# ML estimates for possibly hypothetical materials

ML-r2SCAN+rVV10 run on La4BiAs2C (space group P2/m) finished: imaginary dielectric function ε2 (interband only) at 1.5 eV = 8.2